These calculated values have been blurred a little, so none is exact.

Here the energy change on segregation from the bulk for substitutional S on Si site 3 (3 Ti and 3 Si neighbors) in layer 2 of the a-Ti0.50Si0.50/Si interface (sample 11) is given by approximate HSE06+SOC as -2.2 eV.
The table lists the approximate r2SCAN highest transition state energy for dopant hopping for migration of the S_O–Va_O pair in tetragonal SrTiO3 (doubly positive) as about 0.61 eV.
The approximate r2SCAN number for the (2+/1+) defect level above the top of the valence band of Y on Ca's site next to a vacancy of F in CaF2 (Fm-3m) is 5.76 eV.
When tetragonal CuBSe2(101) grown on cubic lanthanum oxide (110) is treated with approximate r2SCAN+rVV10 with HSE06 band edges, the ΔE_c (CuBSe2 relative to La2O3) is -1.08 eV.
Approximate r2SCAN puts the relative energy E_rel on an interior Ge lattice site (main interface site taken as zero) for bismuth occupying the germanium site at the interface of GaAs grown on (001)-oriented germanium (1.55×10¹⁴ atoms/cm²) at about 0.10 eV.
Applied to a N_O-W_Hf pair in monoclinic ordered Hf0.5Zr0.5O2 (Pc, long-range-ordered alloy) (remark: N_O–W_Hf(+5) may not be converged; a level of N_O–W_Hf may be missing), approximate HSE06 gives the metastable (5+/4+) defect level below the bottom of the conduction band as 3.90 eV.
Estimated ΔE_seg (Si0.75Ge0.25 bulk → interface) for thallium occupying germanium or silicon sites at the interface of silicon grown on (001)-oriented Si0.75Ge0.25 (0.83×10¹⁴ atoms/cm²) (remark: the alloy is an ordered stand-in) (approximate r2SCAN): 0.08 eV.
The value we adopt for the approximate r2SCAN diffusion barrier in the (2 0 1) plane (upper limit) of diffusion of interstitial phosphorus in β-Ga2O3 (triply positive) is 2.69 eV.
The value we adopt for the approximate r2SCAN upper-bound estimate of the three-dimensional migration energy barrier of Li migration by the interstitial mechanism in HfZrO4 (Pc, ordered ferroelectric, charge +1) is 3.25 eV.
For a C_Si-N_Si pair in diamond cubic Si, the binding energy of the complex (positive = bound) for neutral defects at the approximate HSE06 level of theory is 0.60 eV.
